Estimates from a network trained on simulations for possibly hypothetical materials

CH5NaO6P2 (P21/c) was studied in ML-HSE, where its predicted band gap equals 7.66 eV.
KLiO8Ru2 (I4mm) was studied in ML-r²SCAN, where its electrical resistivity at 300 K equals 111 uOhm cm.
Within ML-r2SCAN+rVV10, a-SiO2-Y2O3-ZrO2 (24.2 mol% Y2O3 and 9.9 mol% ZrO2, balance SiO2) (remark: a learned potential made the glass) is found to have a formation energy of -3.38 eV/atom.
Ba2Sb3 (P4/mbm) was studied in ML-r²SCAN, where its electrical resistivity at 300 K equals 119 uOhm cm.
LaH(CN2) (P21/m) was studied in ML-r²SCAN, where its predicted band gap equals 3.41 eV.
Within ML-HSE, a P-on-Y antisite in AlP4Y3 (P-43m) (remark: further charges may be stable) is found to have an acceptor ionization energy (0/−) of 1.25 eV.
Within ML-r2SCAN with HSE06's shift, amorphous Al2O3/P2O5-doped HfO2 (8 mol% Al2O3 and 6.9 mol% P2O5) (remark: a learned potential made the glass; this method failed a lab check) is found to have a predicted Tauc bandgap E_g of 5.67 eV.
Within ML-r²SCAN, HfZn2 on GaAs(110) is found to have an energy per unit interface area of 0.49 J m-2.
Within ML-r2SCAN+rVV10, a (100)-oriented F18In3Li3Mg2Zn surface (P42nm) is found to have a VBM depth below vacuum of 9.11 eV.
Within ML-r²SCAN, a (102)-oriented AlC2V4Zn surface (P4/mmm) is found to have an E_vac − E_F of 4.24 eV.
K3CuS2 (I4132) was studied in ML-DD-r2SCANH with spin-orbit coupling, where its predicted band gap equals 4.31 eV.
barium hydride (BaH2) (Pnnm) was studied in ML-GW (G0W0 from r2SCAN), where its predicted band gap equals 4.48 eV.